# ML estimates for real and hypothetical materials (not first-principles results)

MgPbF6 (P-31c), magnesium-site ruthenium (Ru_Mg)
functional: ML-r2SCAN+rVV10, against HSE06's band edges
deepest defect level measured from the nearest band edge: 1.9 eV

Cd2Al4Sr3Ge3Te14 (R3m), hydrogen in an interstitial position (H_i)
functional: ML-r2SCAN+rVV10, against HSE06's band edges
deepest defect level measured from the nearest band edge: 0.6 eV

MgSiAsP (I212121), interstitial Fe
functional: ML-r2SCAN, against HSE06's band edges
deepest defect level measured from the nearest band edge: 0.6 eV

tin sesquioxide (R-3), hydrogen in an interstitial position (H_i)
functional: ML-r2SCAN+rVV10, against HSE06's band edges
deepest defect level measured from the nearest band edge: 1.4 eV

BiTl3I6 (P21/c), arsenic in an interstitial position (As_i)
functional: ML-r2SCAN+rVV10, against HSE06's band edges
deepest defect level measured from the nearest band edge: 1.2 eV

Pt3K2S4 (Fmmm), sulfur-site arsenic (As_S)
functional: ML-r2SCAN, against HSE06's band edges
deepest defect level measured from the nearest band edge: 0.7 eV

KLiZnTe2 (Cmc21), interstitial N
functional: ML-r2SCAN+rVV10, against HSE06's band edges
deepest defect level measured from the nearest band edge: 1.0 eV

Ti2Ca3O7 (I4/mmm), calcium-site sodium (Na_Ca)
functional: ML-r2SCAN, against HSE06's band edges
deepest defect level measured from the nearest band edge: 0.7 eV

boron phosphide (F-43m), boron-site iridium (Ir_B)
functional: ML-r2SCAN, against HSE06's band edges
deepest defect level measured from the nearest band edge: 0.8 eV

bismuth selenide (C2/m), potassium in an interstitial position (K_i)
functional: ML-r2SCAN+rVV10, against HSE06's band edges
deepest defect level measured from the nearest band edge: 0.10 eV

ordered Ga0.75Al0.25N (Cm), aluminum-site boron (B_Al)
functional: ML-r2SCAN, against HSE06's band edges
deepest defect level measured from the nearest band edge: 0.5 eV

GaZn2PN4 (I-4), phosphorus-site vanadium
functional: ML-r2SCAN, against HSE06's band edges
deepest defect level measured from the nearest band edge: 0.9 eV